interface between a-Ti₀.₈La₀.₂O₁.₃₈N₀.₃₅ and Si | ML-r2SCAN with hybrid band edges (remark: a learned potential made the glass; this method failed a lab check) | conduction band offset (barrier for electrons): 0.2 eV
NaTaO₃–SrZrO₃ heterointerface, (001) orientation, at the in-plane lattice constant of La₀.₅Bi₀.₅AlO₃ | an ML model of a dielectric-dependent hybrid + spin-orbit coupling (remark: this method failed a lab check) | valence-band offset (NaTaO₃ minus SrZrO₃): 0.0 eV
Se₆₇S₃₀Ge₃ glass | ML-r2SCAN+rVV10 (remark: a learned potential made the glass) | density: 3.6 g/cc
NaCd4P3 (R-3m), Na migration by the interstitial mechanism, charge: 2, path: the easiest | ML-r2SCAN on a learned potential's paths | migration barrier Em: 0.4 eV
(100)-oriented tetragonal Pt₃Mn surface (I-42m) | ML-r²SCAN | surface energy per unit area: 2.0 J/m^2
film of Ti₃Hf on a-Al₂O₃ | ML-r²SCAN (remark: a learned potential made the glass; this method failed a lab check) | effective gate work function φm,eff: 3.7 eV
tetragonal Sn₃Sr₄O₁₀ (I4/mmm), Sr self-interstitial | ML-HSE06 (remark: further charges may be stable) | (+1/0) thermodynamic transition level above the valence band edge: 3.8 eV
Ga₀.₆₈₇₅In₀.₃₁₂₅As–Al₀.₇₅Ga₀.₂₅As₀.₆₈₇₅Sb₀.₃₁₂₅ heterointerface, (001) orientation, at the in-plane lattice constant of GaAs | ML-HSE06 + spin-orbit coupling (remark: this method failed a lab check) | conduction-band offset (Al₀.₇₅Ga₀.₂₅As₀.₆₈₇₅Sb₀.₃₁₂₅ minus In₀.₃₁₂₅Ga₀.₆₈₇₅As): 0.5 eV
(11-1)-oriented monoclinic In₂SiO₅ surface (P2₁/c), from the bulk band edges | ML-r²SCAN | valence band maximum below the vacuum level: 7.6 eV
cubic CrK₂Cl₆ (Fm-3m) | ML-r2SCAN+U+rVV10 | predicted E_gap: 0.0 eV
Na2CaTaAs3 (Pnma), neutral Na vacancy, Na-rich | ML-r²SCAN | E_f: 1.9 eV
LaIn₀.₅Sc₀.₅O₃–SrSn₀.₂₅Hf₀.₇₅O₃ heterointerface, (001) orientation, at the in-plane lattice constant of Ba₀.₅Pb₀.₅Zr₀.₅Sn₀.₅O₃ | an ML model of a dielectric-dependent hybrid + spin-orbit coupling (remark: this method failed a lab check) | conduction-band offset (SrHf₀.₇₅Sn₀.₂₅O₃ minus LaSc₀.₅In₀.₅O₃): -0.3 eV
rutile-type RuO₂ (110)/α-Ti₂Se (100) | ML-r2SCAN+rVV10 (remark: this method failed a lab check) | interface separation energy: 5.0 J/m^2
monoclinic BiMg₂F (P2₁/c), interstitial H atom | ML-r2SCAN+rVV10 with HSE06 band edges (remark: further charges may be stable) | (+1/0) thermodynamic transition level above the valence band edge: 0.5 eV
tetragonal Mo₂SiO₇ (P4/mbm) | ML-r²SCAN | bulk elastic modulus: 222 GPa
rhombohedral Al₃BiTe₃ (R-3m) | ML-r2SCAN+rVV10 | effective mass of a hole (m*h): 0.5 m0
(100)-oriented monoclinic TeSe₄ surface (Cc), from the bulk band edges | ML-r2SCAN+rVV10 | valence band maximum below the vacuum level: 5.3 eV
Sr₀.₅Ca₀.₅Zr₀.₇₅Sn₀.₂₅O₃–Sr₀.₅Pb₀.₅Zr₀.₅Ge₀.₅O₃ heterointerface, (001) orientation, at the in-plane lattice constant of Ba₀.₅Sr₀.₅HfO₃ | an ML model of a dielectric-dependent hybrid + spin-orbit coupling (remark: this method failed a lab check) | valence-band offset (Sr₀.₅Ca₀.₅Zr₀.₇₅Sn₀.₂₅O₃ minus Sr₀.₅Pb₀.₅Zr₀.₅Ge₀.₅O₃): -1.2 eV
La₂O₃–SiO₂–Al₂O₃ glass (41.2 mol% La₂O₃, 47.3 mol% SiO₂, 11.5 mol% Al₂O₃) | ML-r²SCAN (remark: a learned potential made the glass) | ΔE_form: -3.4 eV atom⁻¹
Li₃TeS₃(SH) (2L) | ML-r2SCAN+rVV10 (remark: this method failed a lab check) | separation work: 0.26 J/m^2
tetragonal Zn₃P₂ (101)/orthorhombic SrHfO₃ (010) | ML-r2SCAN+rVV10 (remark: this method failed a lab check) | interface separation energy: 1.1 J/m^2
monoclinic CuKCsAs (P2₁/m) | ML-r2SCAN+rVV10 | effective mass of a hole (m*h): 2.1 m0
Zr2TiAl (Fm-3m) | ML-r²SCAN | intraband plasma frequency: 2.9 eV
(100)-oriented monoclinic NbTiGd₃O₉ surface (P2₁) | ML-r²SCAN | valence band maximum below the vacuum level: 5.9 eV
Ru in Ta at 800 K | ML-r²SCAN | grain-boundary segregation free energy ΔG_seg: -0.4 eV
interface between Os (0001) and Ti₂N (111) (anti-rutile structure) | ML-r2SCAN+rVV10 (remark: this method failed a lab check) | work of interfacial separation per unit area: 4.3 J/m^2
anti-ThCr2Si2-type Gd₂BiO₂ (001)/monoclinic PbTi₃O₇ (001) stack, lattice match 2 | ML-r2SCAN+rVV10 with HSE06 band edges (remark: this method failed a lab check; 4f levels left out) | n-type Schottky barrier: 0.4 eV
orthorhombic Ca₂YN₄ (Cmcm) | ML-r²SCAN | shear elastic modulus: 52 GPa
monoclinic Pt₅Li₆As (C2/m) | ML-r²SCAN | bulk resistivity at room temperature: 12 μΩ·cm
triclinic Sc₂Zr₂O₉H₄ (P1) | ML-r2SCAN+rVV10 | bulk elastic modulus: 116 GPa
monoclinic ZnBeK₃Cs₃F₁₀ (P2₁/c) | ML-r²SCAN (remark: without LO-TO splitting) | highest phonon wavenumber at q = 0 (without LO–TO splitting): 722 cm^-1
NiW3 (Immm), (011) surface | ML-r²SCAN | E_vac − EF: 4.4 eV